Estimated by a model fitted to DFT

compound	symmetry	system	functional	remark	result
ferroelectric orthorhombic HfO2	-	H–F defect pair (H_i–F_i)	ML-predicted hybrid DFT (HSE06)	shallow levels aren't counted	(0/-2) defect level above the top of the valence band 4.22 eV
wurtzite GaN	P63mc	H–Mo defect pair (H_i–Mo_Ga)	estimated hybrid DFT (HSE06)	shallow levels aren't counted	(0/-1) defect level above the top of the valence band 3.1 eV
α-Al2O3	-	Y–Sn defect pair (Y_Al–Sn_Al)	ML-predicted hybrid DFT (HSE06)	shallow levels aren't counted	(-1/-2) defect level above the top of the valence band 8.04 eV